BaLaSi4N7 (space group P63mc)
functional: ML-r2SCAN
high-frequency dielectric constant: 5.0